Neither calculated nor measured, every value below is a machine-learned model's estimate of what the named method would find. Some random noise has been added.

In ML-HSE06, the pairwise binding energy associated with one B atom in place of a host Si atom as a nearest neighbour of the Nb_i defect in β-Si3N4 (remark: all defects neutral) is 4.74 eV.
The ML-HSE06 pair binding strength (energy by which the neutral pair lies below its separate neutral constituents) for an adsorbed Sc atom immediately neighbouring the Au adatom in monolayer MoSe2 is 3.3 eV.
With the ML-HSE06 functional, the binding energy (cost of moving the two defects far apart, all species neutral) for the 1NN complex of the Cu interstitial with the W_i defect in orthorhombic Si2N2O works out to 1.0 eV.
Note that the ML-HSE06 association energy (energy released on pairing, with all species neutral) for Ga substituting for Al in the first coordination shell of a vacancy left by a missing As atom in AlAs is 0.3 eV.
System: a single H interstitial in the first coordination shell of interstitial Fe in quartz-type GeO2; functional: ML-HSE06; pair stabilization energy (energy saved by combining two neutral defects into a neutral complex): 1.19 eV.
The ML-HSE06 number for the pairwise binding energy of a pair of adjacent defects in TiO2 (I41/amd) comprising one Br atom in place of a host O atom and an interstitial Zn atom (remark: all defects neutral) is -0.70 eV.
The ML-HSE06 prediction for the neutral binding energy (referenced to the two isolated neutral defects, positive if pairing is favoured) of a single In vacancy as a nearest neighbour of the B-on-Zn substitution in crystalline InGaZnO4, with Ga and Zn ordered in rows is 2.79 eV.
When a vacancy left by a missing O atom directly beside Zn occupying one N site in Si2N2O is treated with ML-HSE06, the binding energy (drop in energy from two distant neutral defects to one neutral pair) is 2.67 eV.
Estimated neutral complex binding energy for one Li atom in an interstitial position and an extra Mo atom between lattice sites on neighbouring sites in rutile GeO2 (ML-HSE06): about 0.56 eV.
